## CaAu3InSi (C2/c)
ML-r2SCAN results
largest principal plasma frequency: 4.94 eV

## tetragonal Mg2Rh2AgZn5 (P4/mbm)
ML-r2SCAN results
largest principal plasma frequency: 5.09 eV

## hexagonal Sc5S9Sb7 (P-6)
ML-r2SCAN results
largest principal plasma frequency: 4.02 eV

## monoclinic Sc6AsTe3S2 (C2/m)
ML-r2SCAN results
largest principal plasma frequency: 3.45 eV

## trigonal GaGe2IrPd (P-31m)
ML-r2SCAN results
largest principal plasma frequency: 5.68 eV

## Y3Al2In4 (C2/m)
ML-r2SCAN results
largest principal plasma frequency: 4.21 eV

## tetragonal CaCeRu2Si2 (P4mm)
ML-r2SCAN results
largest principal plasma frequency: 2.27 eV

## orthorhombic Ba12Y6HfZn2Au3 (Cmmm)
ML-r2SCAN results
largest principal plasma frequency: 1.76 eV

## trigonal La2Mg3MnZn6Ga3 (P-3)
ML-r2SCAN results
largest principal plasma frequency: 3.46 eV

## trigonal NpInGe (P3m1)
ML-r2SCAN results
largest principal plasma frequency: 2.42 eV

## tetragonal Mg4Sc5Pt2S2N3 (P-4)
ML-r2SCAN results
largest principal plasma frequency: 3.15 eV

## tetragonal CePd5Al2 (I4/mmm)
ML-r2SCAN results
largest principal plasma frequency: 3.75 eV

## orthorhombic Sr6GaAl2 (Immm)
ML-r2SCAN results
largest principal plasma frequency: 1.96 eV

## tetragonal VNi5Zn4 (P4/mmm)
ML-r2SCAN results
largest principal plasma frequency: 4.94 eV

## tetragonal Sr2Li3Np2UTlTe12 (P4mm)
ML-r2SCAN+rVV10 results
largest principal plasma frequency: 3.10 eV

## hexagonal Al21V2Sb6Mo5 (P-62m)
ML-r2SCAN results
largest principal plasma frequency: 2.49 eV

## orthorhombic Ca2PdAg (Amm2)
ML-r2SCAN results
largest principal plasma frequency: 5.19 eV

## Y3Mg2Zn2In4 (Pmn21)
ML-r2SCAN results
largest principal plasma frequency: 4.11 eV

## hexagonal Ta2Co3Si (P6_3/mmc)
ML-r2SCAN results
largest principal plasma frequency: 3.29 eV

## triclinic Ca5V3Ga5As3 (P1)
ML-r2SCAN results
largest principal plasma frequency: 2.11 eV

## hexagonal ThSn2 (P6/mmm)
ML-r2SCAN results
largest principal plasma frequency: 4.90 eV

## orthorhombic Y6MgAu5 (Immm)
ML-r2SCAN results
largest principal plasma frequency: 3.82 eV

## monoclinic ZrNbPt4 (C2/m)
ML-r2SCAN results
largest principal plasma frequency: 5.13 eV

## Ca2Pt3As4 (R-3c)
ML-r2SCAN results
largest principal plasma frequency: 3.40 eV